amorphous Ti-Hf-O (cation ratio Ti:Hf = 66:34) | ML-r2SCAN+rVV10 (remark: a learned potential made the glass) | formation energy: -3.45 eV per atom
amorphous Ta-Al-O (cation ratio Ta:Al = 78:22) | ML-r2SCAN+rVV10 (remark: a learned potential made the glass) | formation energy: -3.06 eV per atom
amorphous W37As19Se44 | ML-r2SCAN+rVV10 (remark: a learned potential made the glass) | formation energy: -0.22 eV per atom
amorphous YHfSiPON (20.8 at.% Y, 10.6 at.% Hf, 4.5 at.% Si, 4.9 at.% P, 30.2 at.% O and 29 at.% N) | ML-r2SCAN+rVV10 (remark: a learned potential made the glass) | formation energy: -2.61 eV per atom
amorphous Hf15S60Te25 | ML-r2SCAN+rVV10 (remark: a learned potential made the glass) | formation energy: -0.47 eV per atom
amorphous Hf/Ge-doped ZrO2 (9 cation % Hf and 8 cation % Ge) | ML-r2SCAN+rVV10 (remark: a learned potential made the glass) | formation energy: -3.52 eV per atom
amorphous Fe-B-Ca (19 at.% B and 6 at.% Ca, balance Fe) | ML-r²SCAN (remark: a learned potential made the glass) | formation energy: 0.07 eV per atom
amorphous Te-Ge-S (12 at.% Ge and 6 at.% S, balance Te) | ML-r2SCAN+rVV10 (remark: a learned potential made the glass) | formation energy: 0.08 eV per atom
amorphous zinc magnesium aluminum gallium oxide (Zn0.49Mg0.4Al0.06Ga0.05O1.055) | ML-r2SCAN+rVV10 (remark: a learned potential made the glass) | formation energy: -2.18 eV per atom
amorphous Bi-N-B (24 at.% N and 4 at.% B, balance Bi, density 2.603 g/cm³) | ML-r2SCAN+rVV10 (remark: a learned potential made the glass) | formation energy: 0.14 eV per atom
amorphous Ge:H (52 at.% H, density 1.720 g/cm³) | ML-r2SCAN+rVV10 (remark: a learned potential made the glass) | formation energy: 0.19 eV per atom
amorphous Nb32Co46B22 | ML-r²SCAN (remark: a learned potential made the glass) | formation energy: -0.11 eV per atom
amorphous Te-Ge-Al-Sb (29 at.% Ge, 10 at.% Al and 10 at.% Sb, balance Te) | ML-r2SCAN+rVV10 (remark: a learned potential made the glass) | formation energy: -0.05 eV per atom
amorphous Sr-Sc (45 at.% Sc, balance Sr, density 2.401 g/cm³) | ML-r2SCAN+rVV10 (remark: a learned potential made the glass) | formation energy: 0.22 eV per atom
amorphous C74Ti26 oxide | ML-r2SCAN+rVV10 (remark: a learned potential made the glass) | formation energy: -2.42 eV per atom
amorphous TaON (30.6 at.% Ta, 55.6 at.% O and 13.9 at.% N) | ML-r2SCAN+rVV10 (remark: a learned potential made the glass) | formation energy: -2.67 eV per atom
amorphous Sn39In34Si27 oxide | ML-r2SCAN+rVV10 (remark: a learned potential made the glass) | formation energy: -2.08 eV per atom
amorphous Si0.247C0.753:H (3 at.% H, density 2.102 g/cm³) | ML-r2SCAN+rVV10 (remark: a learned potential made the glass) | formation energy: 0.53 eV per atom
amorphous Si72K13P11Al4 oxide | ML-r2SCAN+rVV10 (remark: a learned potential made the glass) | formation energy: -2.86 eV per atom
amorphous hafnium silicon calcium oxide (Hf0.46Si0.41Ca0.13O1.87) | ML-r2SCAN+rVV10 (remark: a learned potential made the glass) | formation energy: -3.37 eV per atom
amorphous lanthanum zirconium silicon yttrium oxide (La0.39Zr0.24Si0.21Y0.16O1.725) | ML-r2SCAN+rVV10 (remark: a learned potential made the glass) | formation energy: -3.62 eV per atom
amorphous boron yttrium magnesium bismuth oxide (B0.66Y0.22Mg0.08Bi0.04O1.46) | ML-r2SCAN+rVV10 (remark: a learned potential made the glass) | formation energy: -2.85 eV per atom
amorphous tellurium tantalum oxide (Te0.56Ta0.44O2.22) | ML-r2SCAN+rVV10 (remark: a learned potential made the glass) | formation energy: -2.01 eV per atom
amorphous tantalum tellurium titanium silicon oxide (Ta0.5Te0.28Ti0.17Si0.05O2.25) | ML-r2SCAN+rVV10 (remark: a learned potential made the glass) | formation energy: -2.57 eV per atom